These calculated values have been blurred a little, so none is exact

Compound  Symmetry  System  Method  Remark  Result
ZrSiO4  I41/amd  N_O-V_O pair  approximate HSE06  -  thermodynamic -1/-3 level above the valence band 6.46 eV
monoclinic ZrO2  -  La on Zr's site next to Sc on Zr's site  approximate HSE06  the host may rearrange around La_Zr–Sc_Zr(+1); a lower state of La_Zr–Sc_Zr(+1) may be missing; the host may rearrange around La_Zr–Sc_Zr(0)  transition level for +1/0 relative to the VBM 0.86 eV
silicon  -  nearest-neighbor pair of antimony substituting for silicon and substitutional gold on the silicon sublattice  approximate HSE06  at or just beyond a band edge in HSE06  -1/-2 ionization level above the VBM 1.58 eV
4H-SiC  -  Cl on the C sublattice paired with one P atom in place of a host Si atom at nearest-neighbour distance  approximate HSE06  -  energy of the 0/-1 transition above the valence band top 2.77 eV
beta-Si3N4  P63/m  Mg atom occupying a Si site paired with a Si atom occupying a N site  approximate HSE06  -  transition level for -1/-2 relative to the VBM 3.89 eV
wurtzite GaN  P63mc  single N vacancy in the first coordination shell of the In_Ga substitutional defect  approximate HSE06  -  ε(+2/+1) − E_V -0.12 eV
sapphire (Al2O3)  -  nearest-neighbour pair of Si substituting for Al and the Ti_Al substitutional defect  approximate HSE06  -  transition level above valence band (-3/-4) 8.01 eV
wurtzite AlN  -  nearest-neighbor pair of titanium in place of one aluminum atom and silicon on the aluminum site  approximate HSE06  at or just beyond a band edge in HSE06  thermodynamic charge transition level (-1/-2) from the valence band 5.82 eV
m-HfO2  -  C on the O sublattice immediately neighbouring substitutional La on the Hf site  approximate HSE06  -  thermodynamic charge transition level (-1/-2) from the valence band 3.82 eV
α-quartz SiO2  -  B on Si's site next to Sn on Si's site  approximate HSE06  -  thermodynamic charge transition level (0/-1) from the valence band 2.5 eV
A-La2O3  -  Ge_La-O_i complex  approximate HSE06  -  (+3/+2) level measured from the valence band maximum 0.38 eV
bixbyite Sc2O3  -  H_i interstitial beside Al on the Sc site  approximate HSE06  Al_Sc–H_i(-1) is lower with its parts further apart  transition level above valence band (+1/-1) 3.57 eV